Estimates for ideal, clean interfaces

When Fd-3m YRh2(111) on Fm-3m KCl(100) is calculated with ML-r2SCAN+rVV10 (remark: this method failed a lab check: work of separation), the work per unit area to separate the interface into two free surfaces is 0.7 J m⁻².